Rough figures, taken from calculations and perturbed at random

4H-silicon carbide in P6₃mc, defect pair of P at the Si position and a N interstitial by approximate HSE06 (remark: N_i can rearrange into a lower defect) => pair binding energy (> 0 is attractive) for EF at the VBM -0.3 eV
alpha-aluminum oxide, defect pair of C at the Al position and Ca at the Al position by approximate HSE06 => pair binding energy (> 0 is attractive) for (C_Al–Ca_Al)⁺ from C_Al⁺ + Ca_Al⁰ 1.06 eV